A fitted model's guesses for real and hypothetical materials (not first-principles results).

## CsLiZrTe3 in Cmc21, no. 36
ML-r²SCAN+rVV10 results
bulk modulus B: 22.9 GPa

## Ta2MnHgSb2S10 in Cmcm, no. 63
ML-r²SCAN+rVV10 results
bulk modulus B: 35.0 GPa

## In3Pd2 in P4/mbm
ML-r2SCAN results
bulk modulus B: 100 GPa

## Cr3InSb4O8F8 in P-4, no. 81
ML-r²SCAN+rVV10 results
bulk modulus B: 68 GPa

## Bi2SnSSe4 in I4/mcm, no. 140
ML-r²SCAN+rVV10 results
bulk modulus B: 42.5 GPa

## O3Nb5 in Pmma, no. 51
ML-r2SCAN results
bulk modulus B: 233 GPa

## Li8NiSb3O12 in P2, no. 3
ML-r²SCAN+rVV10 results
bulk modulus B: 104 GPa

## EuNi7O8 in I4/mmm, no. 139
ML-r²SCAN+U results
bulk modulus B: 191 GPa

## Ti3NbIn2B3O16 in P-1, no. 2
ML-r2SCAN results
bulk modulus B: 202 GPa

## Ni2Rh2GeSi in Pmc21, no. 26
ML-r2SCAN results
bulk modulus B: 216 GPa

## Y13Co6P12Os4Pd3 in Im-3
ML-r2SCAN results
bulk modulus B: 134 GPa

## Y6GaTe3Se2 in C2/m
ML-r²SCAN+rVV10 results
bulk modulus B: 70 GPa

## CaTm2O4 in Cmcm, no. 63
ML-r2SCAN results
bulk modulus B: 142 GPa

## MgHfTa4N6 in R-3m
ML-r2SCAN results
bulk modulus B: 304 GPa

## CuAuAl2Te4 in Pmn21, no. 31
ML-r²SCAN+rVV10 results
bulk modulus B: 57 GPa

## SrCaAgO3 in P3m1, no. 156
ML-r2SCAN results
bulk modulus B: 92 GPa